lutetium orthoniobate (LuNbO4) (P2/c), F-on-O substitution, growth conditions giving the lowest defect formation energy
functional: ML-r2SCAN with HSE06 band edges
remark: further charges may be stable
formation energy with the Fermi level at midgap: -0.77 eV

U2AlC2 (I4/mmm)
functional: ML-GGA-PBEsol
electrical resistivity at 300 K: 54 μΩ cm

CdTeP (C2), Te-site vacancy
functional: ML-r2SCAN+rVV10 with HSE06 band edges
remark: further charges may be stable
donor level (0/+1) above Ev: 0.49 eV

Li5Y5Si4N12 (P-4b2)
functional: ML-r²SCAN
me*: 1.01 m₀